Learned estimates of DFT results for materials that may not exist (not calculations).

1. orthorhombic Mg3Nb15Te2P10C10 [Pccm]: ML-r2SCAN meta-GGA bulk modulus B_0 115 GPa
2. amorphous Fe89Sc11 oxide: ML-r2SCAN meta-GGA (remark: a learned potential made the glass) ε_s 16.0
3. CrNi2Ga2 [Cmcm]: ML-r2SCAN meta-GGA plasma energy 3.01 eV
4. monoclinic Y5Re2O12 [C2], (001) face: ML-r2SCAN+U+rVV10 surface energy per unit area 1.46 J/m2
5. I4/mcm Mo5Si3(110) on Pnma Ni2Si(001): ML-r2SCAN+rVV10 (remark: this method failed a lab check) ideal work of separation (W_sep) 4.45 J/m2
6. V3NiAu [I4mm]: ML-r2SCAN meta-GGA predicted VBM–CBM gap 0.00 eV
7. Cs3Ho2TmTe6 [R-3m]: an ML model of an optimally tuned hybrid (remark: 4f levels left out) predicted VBM–CBM gap 2.30 eV
8. a-SiO2-Ta2O5-Y2O3 (molar ratio 90.1:5.5:4.4): ML-r2SCAN meta-GGA (remark: a learned potential made the glass) ΔE_form -2.98 eV/atom
9. monoclinic CaLa2MgFe4O11 [P2]: ML-r2SCAN+U effective mass of holes 1.13 m_e
10. Mg5B4 [P-6m2]: ML-r2SCAN meta-GGA direction-averaged coefficient of linear thermal expansion (CLTE) at 300 K 13.9 ppm/K
11. BaMnSc2S5 [Pmc21], N on S's site: ML-HSE06 hybrid DFT (remark: further charges may be stable) (0/−) acceptor level above the valence band 0.45 eV
12. Cs3MnRh3S8 [R-3m]: ML-r2SCAN meta-GGA effective mass of holes 2.99 m_e
13. two-layer BiAgNb2Se6: ML-r2SCAN+rVV10 (remark: this method failed a lab check) work of adhesion (W_ad) 0.356 J/m2
14. rhombohedral Cu3NbSe3S [R3m]: ML-r2SCAN meta-GGA κ_L (avg., isotopically pure, 300 K, r2SCAN-BTE) 5.3 W/m-K
15. monoclinic Ag2ZnSnSeO3 [Cm]: ML-r2SCAN+rVV10 effective mass of holes 1.16 m_e
16. Ir3Y on amorphous HfO2 with 4.5 O/nm² between them: ML-r2SCAN meta-GGA (remark: a learned potential made the glass; this method failed a lab check) effective workfunction Φ_eff 4.49 eV